ML estimates for possibly hypothetical materials:

non-crystalline Ta–Al–La–O (20.4 at.% Ta, 8 at.% Al, 3.5 at.% La and 68.2 at.% O)
functional: ML-r²SCAN+rVV10
remark: a learned potential made the glass
formation energy: -3.16 eV/atom

1L germanium monosulfide contacted by molybdenum disilicide (110)
functional: ML-r²SCAN+rVV10
unrelaxed work of separation: 1.44 J/m²

Nb$_2$Mg$_3$BaC$_2$O$_{13}$ (R$\bar{3}$, No. 148), Mg$_{\mathrm{i}}$ center
functional: ML-HSE06
remark: further charges may be stable
transition level above valence band (+1/0): 4.53 eV

Ge$_2$ON$_2$ (Cmc2$_1$, No. 36), Sb$_{\mathrm{Ge}}$ center
functional: ML-r²SCAN with HSE06 band edges
remark: further charges may be stable
transition level above valence band (0/-1): 3.27 eV

MgSi$_3$C$_2$N$_2$ (Pmn2$_1$, No. 31)
functional: ML-HSE06 with spin-orbit coupling
predicted band gap: 3.73 eV

InAs$_{1-x}$P$_x$ (x = 0.375)/InAs$_{1-x}$P$_x$ (x = 0.6875) heterostructure, strained to InP (110)
functional: ML-HSE06 with spin–orbit coupling
remark: this method failed a lab check
hole barrier from the first layer into the second: 0.20 eV

Ag3NbTe4 (P-43m), Ag on Nb's site
functional: ML-HSE06
remark: further charges may be stable
transition level above valence band (+1/0): 0.07 eV

SnCdNa$_2$Se$_4$ (C2, No. 5)
functional: ML-r²SCAN+rVV10
hole mass: 0.98 m_e

PtNiCrV (Pmmm, No. 47)
functional: ML-r2SCAN
plasma frequency: 4.57 eV

GaInZnNb$_2$Mg$_2$Sb (10$\bar{1}$0) surface (P$\bar{6}$2m, No. 189)
functional: ML-PBEsol
work function: 4.05 eV

1L bismuth oxychloride contacted by tin(100)
functional: ML-r²SCAN+rVV10 with HSE06 band edges
remark: this method failed a lab check
electron barrier: -0.23 eV

InAl$_2$Sr$_7$O$_2$ (P2/m, No. 10)
functional: ML-r2SCAN
shear modulus: 25.9 GPa

Al$_3$NiHf (Pnma, No. 62)
functional: ML-r2SCAN
plasma frequency: 3.35 eV

Cu4Si3SnPd2S9 (Cmce)
functional: ML-r²SCAN+rVV10
shear modulus: 29.9 GPa

LuVO$_4$ (lutetium orthovanadate) (I4$_1$/a, No. 88), Li$_{\mathrm{i}}$ center, at the chemical potential limit most favorable to the defect
functional: ML-r²SCAN with HSE06 band edges
remark: further charges may be stable
formation energy with Fermi level in mid gap: 0.02 eV

TiRuF$_6$ (P$\bar{1}$, No. 2)
functional: ML-r²SCAN+U
predicted band gap: 0.85 eV